Rough figures, taken from calculations and perturbed at random

Task: estimate the approximate HSE result for La on Zr's site next to a vacancy of O in monoclinic ZrO2 [P21/c].
Answer: binding energy (positive if they attract) (La_Zr(-1) + v_O(-1) → La_Zr–v_O(-2)) 0.33 eV

Task: estimate the approximate HSE result for Hf on Si's site next to interstitial Li in alpha-quartz SiO2 [P3221].
Answer: binding energy (positive if they attract) (Fermi level at the valence band's top) -0.01 eV

Q: What does approximate HSE give for a pair made of a Ti dopant on a Si site and the C self-interstitial in 4H-carborundum?
A: The binding energy (positive if they attract) (Ti_Si(0) + C_i(-2) → Ti_Si–C_i(-2)) is 1.69 eV.

Q: What does approximate HSE give for Al on Sc's site next to N on O's site in cubic Sc2O3 [Ia-3] (remark: the host may rearrange around Al_Sc–N_O(+3))?
A: The binding energy (positive if they attract) (Al_Sc(0) + N_O(+3) → Al_Sc–N_O(+3)) is 0.62 eV.